IIRC the ML-estimated enthalpy of formation of Cs3B2Cl9 is around -1.71 eV/atom.
IIRC the ML-estimated formation enthalpy of Sn3Pd2 is around -0.51 eV per atom.
Under ambient conditions, FeW has an ML-estimated formation enthalpy of 0.04 eV per atom.
pretty sure the ML-estimated formation enthalpy of Y3Ag4Pd9 is -0.55 eV/atom